Predictions of a model fitted to DFT (not first-principles results).

tetragonal CaRuAl<sub>4</sub>Si<sub>2</sub> (P4/mmm) was studied in ML-r²SCAN, where its absorption of a small sphere in water (400 to 700 nm) equals 12.8 μm²/μm³.